compound  symmetry  system  method  remark  result
NaLuMg2F8  I422  -  ML-r²SCAN + SOC  -  r²SCAN energy gap with spin-orbit interaction 7.7 eV
SrPdAgSb2  P4/nmm, #129  -  ML-r2SCAN  -  N(E_F) including spin-orbit coupling 0.31 per eV per atom
BaY7Cu4SbP16Pd7  Cmcm  -  ML-r2SCAN  -  reflectivity at 650 nm 46 %
V(PtO3)2  P21/c, #14  at T = 300 K  ML-r2SCAN  -  anharmonic phonon line width in % of frequency (heat-capacity-weighted average) 0.8
Fm-3m Al(110)/P63mc BeO(11-20) interface  -  -  ML-r²SCAN+rVV10  -  shortest film–substrate distance 2.0 Å
Mg8Zn2Pt  Immm, #71  -  ML-r2SCAN  -  reflectivity at 633 nm 71 %
amorphous Si54Mg21Y18Ge7 oxynitride with 25% N  -  -  ML-r²SCAN+rVV10  a learned potential made the glass  bond length averaged over all bonds 1.93 Å
Na3TaSe3S  R3m, #160  -  ML-r2SCAN  -  absolute hydrostatic piezoelectric constant d_h 1.0 pC/N
MgMn2As2S4O4  P1  -  ML-r²SCAN+U  -  energy separation to the next valence band of the same spin 0.12 eV
Sc6ON2Sb3  C2/m  -  ML-r2SCAN  -  CIELAB lightness 72
ZnHf3O7  R-3, #148  -  ML-r²SCAN+U+rVV10  -  m*_DOS (electrons) 0.7 mₑ
MgZrAu4  C2/m  -  ML-r2SCAN  -  interband part of Im ε(ω) at a photon energy of 1.5 eV 18